# A fitted model's guesses for materials that may not exist

ML-HSE06 run on SnW2O8 (C2/m, #12) finished: estimated smallest direct gap = 4.8 eV
ML-r2SCAN+rVV10 run on Bi(0001) in contact with β-YF3-structured YF3(010) (remark: this method failed a lab check) finished: W_adh (upper limit 2 × metal surface energy) = 0.23 J/m²
ML-r2SCAN with HSE06 band edges run on PtZn/AlN(000-1) Schottky junction (remark: this method failed a lab check) finished: p-type Schottky barrier = 2.3 eV
ML-r²SCAN run on Ti6Al2P (I4/mmm, #139) finished: ρλ product along the least favorable axis = 30 ×10⁻¹⁶ Ω m²
ML-r²SCAN run on CoInPd3 (P-4m2, #115) finished: largest principal value of ωp = 5.5 eV
ML-r²SCAN run on SrZr4V7W8 (C2/m) finished: imaginary part of the dielectric constant due to interband transitions at 1.25 eV = 36
ML-r²SCAN run on CrMg8 (I4/mmm, #139) finished: shear sound velocity = 3.3 km/s
ML-r²SCAN run on Sb2NiO6 (P42/mnm), (201) surface, from the bulk band edges finished: EA = 6.3 eV
ML-r2SCAN+rVV10 run on ordered Na0.5Rb0.5BeAs (P21/m, #11) finished: gap to the next-higher conduction band = 0.2 eV
ML-r²SCAN run on MgTiZn6 (Pmma, #51) finished: 12 component of the elastic stiffness tensor in Voigt notation = 63 GPa
ML-r²SCAN run on Mn2InNiAs2O2 (P-4m2) finished: shear sound velocity = 2.1 km/s
ML-r²SCAN run on KSnIO6 (P6322, #182), evaluated at temperature T = 300 K finished: phononic thermal diffusivity = 2.9 mm²/s
ML-HSE06 with spin–orbit coupling run on Al0.1875Ga0.8125As0.0625P0.9375/In0.0625Al0.9375P, strained to GaP (001) finished: estimated band gap of In0.0625Al0.9375P = 2.1 eV
ML-r²SCAN run on SmCuS2 (P21/c, #14) finished: 66 component of the elastic stiffness tensor in Voigt notation = 50 GPa
ML-r²SCAN run on ZrMn5Ga7 (C2/c, #15) finished: average volume per atom = 15 Å3/atom
ML-r²SCAN run on BiGa7N8 (Cm), at 300 K finished: lattice thermal conductivity at a grain size of 100 nm = 13 W/(m·K)